Approximate values from a learned model for materials that may not exist (not calculations)

ML-r2SCAN run on Na2RuO3 (sodium ruthenium oxide) (space group Aem2) finished: electronic contribution to the dielectric constant = 6.00
ML-r²SCAN+rVV10 with HSE06 band edges run on Pd(111) in contact with WO3(010) finished: electron barrier height = 0.12 eV
ML-r²SCAN+rVV10 run on BaSr2TeO6 (space group P2_1/c) finished: bulk modulus = 104 GPa
ML-r²SCAN+rVV10 with HSE06 band edges run on La3AlVSe7 (lanthanum aluminum vanadium selenide) (space group P6_3), As_Se center, in the growth that favours it most (remark: further charges may be stable) finished: formation energy with the Fermi level at midgap = 0.59 eV
ML-HSE06 run on K6Au2Bi intermetallic (space group Immm) finished: predicted E_g = 0.00 eV
ML-r2SCAN run on Ca2Sc5Zn3In9Ni2 (space group R-3) finished: Drude plasma energy ħΩ_p = 2.70 eV
ML-r²SCAN+rVV10 with HSE06 band edges run on monolayer MoSSe (Se side down) on Pb(111) (remark: this method failed a lab check) finished: electron barrier height = 0.60 eV
ML-r2SCAN run on PdNi13Fe2Zn10Mn2F4 (space group R-3m) finished: Drude plasma energy ħΩ_p = 3.11 eV
ML-r²SCAN+rVV10 with HSE06 band edges run on Td-WTe2/1L-MoS2 contact (remark: this method failed a lab check) finished: electron barrier height = 0.52 eV
ML-r2SCAN run on HoLi intermetallic (space group Pm-3m), (111)-oriented surface finished: surface energy = 0.90 J/m^2
ML-r²SCAN+rVV10 with HSE06 band edges run on I4/mmm TaNi2(001)/F-43m BP(110) interface (remark: this method failed a lab check) finished: electron barrier height = 1.25 eV
ML-r2SCAN run on amorphous Ta-Hf-Al-O (cation ratio Ta:Hf:Al = 78:16:6) (remark: a learned potential made the glass) finished: ε_s = 17.5
ML-r2SCAN run on AlRh3Hf2 (space group P-3m1), (10-10) surface finished: surface energy = 1.87 J/m^2
ML-r²SCAN+rVV10 run on Rb2CoFeS4 (rubidium cobalt iron sulfide) (space group R-3m) finished: rigidity modulus = 21.9 GPa
ML-r²SCAN+rVV10 run on Fm-3m Ir(111) on P-62m Pt2Ge(10-10) (remark: this method failed a lab check) finished: work of separation W_sep = 3.83 J/m^2
ML-r²SCAN+rVV10 with HSE06 band edges run on Pca2_1 HfO2(110) on top of Pm-3m KMgH3(110) finished: VBO (HfO2 − KMgH3) = -1.84 eV
ML-r2SCAN run on Sr2WO5 (strontium tungsten oxide) (space group P2_1/c) finished: m_h = 8.5 m_0
ML-r2SCAN run on ZrV3Mo4 intermetallic (space group Pmmm) finished: formation enthalpy = 0.00 eV/atom
ML-r2SCAN run on NaLiW2O6F2 (space group Cmc21) finished: predicted E_g = 3.27 eV
ML-r²SCAN+rVV10 run on Se18H19NO (space group P-1) finished: electron effective mass = 1.56 m_0
ML-r2SCAN run on Pd4Fe4Ga3Y4Ca (space group P4_2/mnm) finished: bulk modulus = 91 GPa
ML-r2SCAN run on RuBa on top of a-ZrO2 (remark: a learned potential made the glass; this method failed a lab check) finished: gate electrode EWF = 3.56 eV
ML-r2SCAN run on NaPrSnS3 (sodium praseodymium tin sulfide) (space group P3m1), (0001)-oriented surface finished: surface energy = 0.32 J/m^2
ML-r²SCAN+rVV10 with HSE06 band edges run on monolayer α-In2Se3 (octahedral In down) on Co(10-10) (remark: this method failed a lab check) finished: electron barrier height = -0.16 eV
ML-r2SCAN run on Y5Rh2 intermetallic (space group C2/c), (40-1)-oriented surface finished: E_vac − E_F = 3.07 eV
ML-r2SCAN run on Gd8Mn7Ni16Sb16Ru (space group C2) finished: predicted E_g = 0.00 eV
ML-DD-r²SCANH with spin-orbit coupling run on CdCuSiAgS4 (space group Cm) finished: predicted E_g = 2.31 eV
ML-HSE06 + spin-orbit coupling run on In0.25Al0.625Ga0.125Sb/In0.5625Ga0.4375As0.75Sb0.25 on GaAs0.1875Sb0.8125(001) (remark: this method failed a lab check) finished: VBO (In0.25Al0.625Ga0.125Sb − In0.5625Ga0.4375As0.75Sb0.25) = 0.30 eV
ML-HSEsol run on Fe2SbP (space group P-4m2) (remark: without LO-TO splitting) finished: top zone-centre optical mode = 372 cm^-1
ML-r²SCAN+rVV10 run on monolayer HfSe2 on TaC(100) finished: unrelaxed work of adhesion = 0.92 J/m^2
ML-r²SCAN+rVV10 run on GeSeS (2L) (remark: this method failed a lab check) finished: ideal work of separation = 0.246 J/m^2
ML-r2SCAN run on Ca3Be on top of a-ZrO2 (remark: a learned potential made the glass; this method failed a lab check) finished: gate electrode EWF = 3.55 eV